Values estimated by a neural network for real and hypothetical materials

Ca2LiTaO6 in P21/m, (12-1) surface
functional: ML-DFT (r2SCAN)
VBM depth below vacuum: 5.9 eV

tetragonal InAgHg intermetallic in I4mm
functional: ML-DFT (r2SCAN)
enthalpy of formation: 0.0 eV per atom

hcp Lu(0001)/monoclinic AlNbO<sub>4</sub>(001) stack
functional: ML-r2SCAN+rVV10
remark: this method failed a lab check
work of interfacial separation: 2.3 J/m2

BeTi2C3 in Imm2
functional: ML-DFT (r2SCAN)
plasma frequency: 4.4 eV

monoclinic silver vanadium fluoride (Ag<sub>2</sub>VF<sub>6</sub>) in P2<sub>1</sub>/c
functional: ML-r2SCAN+U and HSE06
electronic dielectric constant: 2.7

trigonal lanthanum cobalt oxide (LaCoO<sub>3</sub>) in P3m1, (0001) surface
functional: ML-DFT (r2SCAN)
γ<sub>surf</sub>: 1.4 J/m2

ZnS<sub>1−x</sub>Te<sub>x</sub> (x = 0.75)–Al<sub>x</sub>Ga<sub>1−x</sub>Sb (x = 0.4375) heterointerface, (001) orientation, at the in-plane lattice constant of GaSb
functional: ML-HSE06 + SOC
remark: this method failed a lab check
valence-band offset (ZnS<sub>0.25</sub>Te<sub>0.75</sub> minus Al<sub>0.4375</sub>Ga<sub>0.5625</sub>Sb): -0.6 eV

rhombohedral ZnGa<sub>4</sub>As<sub>4</sub>S in R3m, S vacancy hopping, ion charge: -2, path: the easiest
functional: ML-HSE06 on a learned potential's paths
diffusion barrier: 2.4 eV

amorphous P10S81Te9
functional: ML-r2SCAN with HSE06's shift
remark: a learned potential made the glass; this method failed a lab check
predicted optical band gap E<sub>g</sub> from the Tauc plot: 1.8 eV

orthorhombic cesium zinc zirconium selenide (Cs<sub>2</sub>ZnZrSe<sub>4</sub>) in Fddd, K<sub>Cs</sub>
functional: ML-r2SCAN with HSE06 band edges
remark: further charges may be stable
(0/-) charge transition level above the VBM: 3.3 eV

rhombohedral SrCaAl<sub>4</sub>Zn<sub>6</sub> intermetallic in R-3m
functional: ML-DFT (r2SCAN)
shear elastic modulus: 40 GPa

β-(Al<sub>x</sub>In<sub>1−x</sub>)<sub>2</sub>O<sub>3</sub> (x = 0.75)–β-(Al<sub>x</sub>Ga<sub>1−x</sub>)<sub>2</sub>O<sub>3</sub> (x = 0.375) heterointerface, (−201) orientation, at the in-plane lattice constant of β-Al<sub>0.5</sub>Ga<sub>1.5</sub>O<sub>3</sub>
functional: an ML model of a dielectric-dependent hybrid + SOC
remark: this method failed a lab check
conduction-band offset (β-Al<sub>0.75</sub>Ga<sub>1.25</sub>O<sub>3</sub> minus β-Al<sub>1.5</sub>In<sub>0.5</sub>O<sub>3</sub>): -0.4 eV

orthorhombic Ba<sub>2</sub>Gd<sub>12</sub>V<sub>7</sub>CuPtO<sub>34</sub> in Cmmm
functional: ML-DFT (r2SCAN)
CBM effective mass: 8 m₀

orthorhombic RhAl<sub>2</sub>Zn intermetallic in Pna2<sub>1</sub>
functional: ML-DFT (r2SCAN)
predicted band-gap energy: 0.0 eV

monoclinic Ta<sub>5</sub>Nb<sub>4</sub>Pd<sub>2</sub> intermetallic in C2/m, (13-1) surface
functional: ML-DFT (r2SCAN)
γ<sub>surf</sub>: 2.4 J/m2

hexagonal LaTh<sub>3</sub>Al<sub>12</sub>IrPd<sub>2</sub> in P6<sub>3</sub>/mmc
functional: ML-DFT (r2SCAN)
predicted band-gap energy: 0.0 eV

La4YC10 in Fmmm, Y and La on each other's sites, charge: 0
functional: ML-DFT (r2SCAN)
defect formation energy E<sub>form</sub> of a closely spaced antisite pair: -0.1 eV

monoclinic tin palladium sulfide (Sn<sub>4</sub>PdS<sub>5</sub>) in C2/m
functional: ML-r2SCAN+rVV10
remark: without LO-TO splitting
highest Γ-point phonon frequency: 267 cm-1

tetragonal AlB<sub>26</sub>N<sub>27</sub> in I-4m2
functional: ML-hybrid DFT (HSE06)
predicted band-gap energy: 5.1 eV

monoclinic Cs<sub>3</sub>Y(PO<sub>4</sub>)<sub>2</sub> in P2<sub>1</sub>, Zr<sub>Y</sub>
functional: ML-DD-RSH-CAM
remark: further charges may be stable
(+/0) charge transition level above the VBM: 7.0 eV

monoclinic gold aluminum tungsten oxide (AuAlWO<sub>6</sub>) in P2<sub>1</sub>/c
functional: ML-DFT (r2SCAN)
electronic dielectric constant: 5.4

Mo3Se2S4 in P-6m2
functional: ML-r2SCAN+rVV10
remark: without LO-TO splitting
highest Γ-point phonon frequency: 462 cm-1

orthorhombic vanadium gallium carbide (V<sub>3</sub>GaC) in Cmcm, (131) surface
functional: ML-DFT (r2SCAN)
γ<sub>surf</sub>: 2.5 J/m2

tetragonal CaMgSi<sub>2</sub>P<sub>4</sub> in I-4
functional: ML-DFT (r2SCAN)
shear elastic modulus: 22 GPa